{"compound": "CoNbF6", "space_group": "C2/c", "method": "ML-r²SCAN+U", "hydrostatic bulk modulus [GPa]": 21}
{"compound": "WCo2Au", "space_group": "I4/mmm", "method": "ML-r2SCAN meta-GGA", "log moment slope with log volume": 2.03}
{"compound": "BaGe6 deposited on SiGe(001)", "method": "ML-r²SCAN with HSE06 band edges", "remark": "this method failed a lab check", "hole barrier [eV]": 0.36}
{"compound": "NbNi3 deposited on β-Ga2O3(001)", "method": "ML-r²SCAN with HSE06 band edges", "remark": "this method failed a lab check", "hole barrier [eV]": 3.83}